Output of a DFT surrogate for known or invented materials (not calculations):

When an AuScTe$_3$(0 0 1) slab (space group P2/m, #10) is calculated with ML-r2SCAN, the work function is 5.37 eV.

We ran an ML model of the study of a defect (r2SCAN+rVV10, against HSE06's band edges) on N$_{\mathrm{O}}$ in In$_2$AsO$_4$I (space group P$\bar{1}$, #2) (remark: further charges may be stable) and found that its defect formation energy E$_f$ (E$_F$ at midgap, most favorable chemical potentials) is 2.71 eV.

We ran ML-DD-RSH-CAM on H$_{\mathrm{i}}$ in MoO$_3$ (molybdic anhydride) (space group Pna2$_1$, #33) (remark: further charges may be stable) and found that its (0/+) CTL above the VBM is 3.44 eV.

We ran ML-r2SCAN on a Sr$_2$Rh$_2$Bi(1 1 $\bar{1}$) slab (space group C2/c, #15) and found that its E$_{surf}$ is 0.78 J/m^2.

When AuAl$_5$Si$_4$ (space group Pmm2, #25) is calculated with ML-r2SCAN, the plasma energy is 4.12 eV.

When amorphous Ta55Nb25Te20 oxide is calculated with ML-r2SCAN with HSE06's shift (remark: a learned potential made the glass; this method failed a lab check), the predicted band gap energy by the Tauc method is 4.14 eV.

When KTaO3/KSbO3 on KTaO3(001) is calculated with an ML model of a dielectric-dependent hybrid with spin–orbit coupling (remark: this method failed a lab check), the valence band offset (first layer relative to the second layer) is 0.05 eV.

We ran ML-r2SCAN+rVV10 on non-crystalline boron-carbon (3 at.% B and 97 at.% C, 3.021 g/cm3) (remark: a learned potential made the glass) and found that its tensile modulus is 655 GPa.

We ran ML-HSE06 with spin–orbit coupling on the junction between ZnTe$_{0.375}$Se$_{0.625}$ and InP, strained to InP (001) (remark: this method failed a lab check) and found that its conduction band offset (second layer relative to the first layer) is -0.49 eV.

When InAs0.9375P0.0625/GaAs0.5Sb0.5 on InP(001) is calculated with ML-HSE06 with spin–orbit coupling (remark: this method failed a lab check), the conduction band offset (second layer relative to the first layer) is 0.61 eV.

We ran ML-HSE06 with spin–orbit coupling on the junction between InAs$_{0.125}$P$_{0.5625}$Sb$_{0.3125}$ and InAs$_{0.25}$P$_{0.4375}$Sb$_{0.3125}$, strained to InAs$_{0.875}$P$_{0.125}$ (001) (remark: this method failed a lab check) and found that its conduction band offset (second layer relative to the first layer) is -0.06 eV.

When a Ti$_2$Fe$_4$Bi$_2$SO$_{16}$(10$\bar{1}$0) slab (space group P$\bar{3}$c1, #165) is calculated with ML-r2SCAN+rVV10, the ionization potential (IP) is 6.24 eV.